ML estimates for real and hypothetical materials (not calculations):

formula; space group; functional; imaginary dielectric function ε_2 (interband only) at 5 eV
monoclinic RhIrY2; P21/m, No. 11; ML-r²SCAN; 7.5